ML estimates for real and hypothetical materials

We ran ML-r2SCAN+rVV10 and r2SCAN on C12H24INaO6 in R-3 and found that its frequency of the strongest IR mode is 1497 cm^-1.
When Al2SiO5 in Pnma is calculated with ML-r2SCAN+U and HSE06, the frequency of the strongest IR mode is 884 cm^-1.
We ran ML-r2SCAN and HSE06 on the strontium platinum iridium oxide SrPtIrO6 in P-31c and found that its frequency of the strongest IR mode is 533 cm^-1.
When Li2Mg3S4 in Ibam is calculated with ML-r2SCAN meta-GGA, the frequency of the strongest IR mode is 331 cm^-1.
When the calcium platinum oxide Ca2Pt3O8 in R-3m is calculated with ML-r2SCAN meta-GGA, the frequency of the strongest IR mode is 492 cm^-1.
When Cr4Ga2Cu3O18 in Cmce is calculated with ML-PBEsol+U, the frequency of the strongest IR mode is 799 cm^-1.
When the thallium palladium sulfide Tl4PdS4 in Cc is calculated with ML-r2SCAN+rVV10 and r2SCAN, the frequency of the strongest IR mode is 215 cm^-1.
We ran ML-r2SCAN meta-GGA on GdSbO4 in Cmc21 and found that its frequency of the strongest IR mode is 370 cm^-1.
When Ba3MnPu2O9 in P-3m1 is calculated with ML-r2SCAN+U and HSE06, the frequency of the strongest IR mode is 382 cm^-1.
When ordered Ca1.5Sr0.5SiO4 in Fddd is calculated with ML-r2SCAN meta-GGA, the frequency of the strongest IR mode is 922 cm^-1.
We ran ML-r2SCAN+rVV10 and r2SCAN on Li2SiSe2S in Cmc2_1 and found that its frequency of the strongest IR mode is 448 cm^-1.
When MgV(BO3)2 in R-3 is calculated with ML-r2SCAN+U and HSE06, the frequency of the strongest IR mode is 1261 cm^-1.
We ran ML-r2SCAN meta-GGA on the samarium lanthanum oxide Sm3La5O12 in I-43m and found that its frequency of the strongest IR mode is 247 cm^-1.
When Ga2Fe2GeAs6O23 in P2_1/c is calculated with ML-r2SCAN+U and HSE06, the frequency of the strongest IR mode is 767 cm^-1.
When Cs2Se3S in P1 is calculated with ML-r2SCAN+rVV10 and r2SCAN, the frequency of the strongest IR mode is 272 cm^-1.
When Na2BeSe2 in Ibam is calculated with ML-r2SCAN meta-GGA, the frequency of the strongest IR mode is 406 cm^-1.
We ran ML-r2SCAN+U and HSE06 on NiNb2Te2O10 in P4mm and found that its frequency of the strongest IR mode is 454 cm^-1.
We ran ML-r2SCAN+rVV10 and r2SCAN on Mo(IO3)(OH) in Cc and found that its frequency of the strongest IR mode is 1896 cm^-1.
We ran ML-r2SCAN+rVV10 and r2SCAN on ClCuTe2 in Pnma and found that its frequency of the strongest IR mode is 159 cm^-1.
We ran ML-r2SCAN+U and HSE06 on the strontium nickel fluoride SrNi2F6 in P-31m and found that its frequency of the strongest IR mode is 370 cm^-1.
We ran ML-r2SCAN+rVV10 and r2SCAN on Tl3InSb2Se4 in P1 and found that its frequency of the strongest IR mode is 114 cm^-1.
When the calcium magnesium oxide CaMg4O5 in C2/m is calculated with ML-r2SCAN+U and HSE06, the frequency of the strongest IR mode is 367 cm^-1.
When Y2Si4CN6 in P2_1/c is calculated with ML-r2SCAN meta-GGA, the frequency of the strongest IR mode is 863 cm^-1.
When Ba3P4O13 in P-1 is calculated with ML-r2SCAN meta-GGA, the frequency of the strongest IR mode is 1068 cm^-1.